Surrogate-model predictions

Crystal  Method  Remark  Work of separation W$_{sep}$ [J/m2]
P4/nmm ZrSiS(001) deposited on I4/m Ti$_{5}$Se$_{4}$(110)  ML-predicted r2SCAN+rVV10  -  0.79
Pm$\bar{3}$m YZn(100) deposited on I4/m Nb$_{4}$N$_{5}$(001)  ML-predicted r2SCAN+rVV10  -  3.36
Fm$\bar{3}$m TaC(100) deposited on P$\bar{4}$m2 InGaSb$_{2}$(001) [zincblende (100)]  ML-predicted r2SCAN+rVV10  this method failed a lab check: work of separation  1.19
P6$_{3}$/mmc Zn(0001) deposited on Pa$\bar{3}$ ZnSe$_{2}$(100)  ML-predicted r2SCAN+rVV10  this method failed a lab check: work of separation  0.59
Pnma Ir2Si(010) on P63mc MgTe(11-20)  ML-predicted r2SCAN+rVV10  this method failed a lab check: work of separation  1.38
Fm-3m Ag(110) on Pnma SrRuO3(100)  ML-predicted r2SCAN+rVV10  -  1.39
I4/mmm Na2HgO2(001) on Fm-3m K2PdCl6(100)  ML-predicted r2SCAN+rVV10  -  0.3
P63/mmc MnAs(10-10) on Fm-3m Pt(110)  ML-predicted r2SCAN+rVV10  -  3.27
Fd$\bar{3}$m HfMo$_{2}$(100) deposited on Cmcm YGe(001)  ML-predicted r2SCAN+rVV10  -  3.13
Cmcm SrSn(111) deposited on P6/mmm ScB$_{2}$(10$\bar{1}$1)  ML-predicted r2SCAN+rVV10  -  1.55
Fm$\bar{3}$m NiSi$_{2}$(111) deposited on I4/mmm Bi$_{2}$O$_{2}$Te(101)  ML-predicted r2SCAN+rVV10  this method failed a lab check: work of separation  1.14
Zn(0001) on Mo2N(100) (anti-anatase structure)  ML-predicted r2SCAN+rVV10  this method has passed no lab check, and failed one on pairs that react  2.4